Machine-learning estimates, not calculations

* 4H-SiC, nearest-neighbour configuration of In at a site normally held by C and Au at a site normally held by C: ML-predicted HSE06 binding energy at E_F = the valence band's top 0.32 eV
* Si-I, interstitial Cr next to interstitial N: ML-HSE06 binding energy (positive if they attract) (Cr_i(+1) + N_i(-1) → Cr_i–N_i(0)) 1.89 eV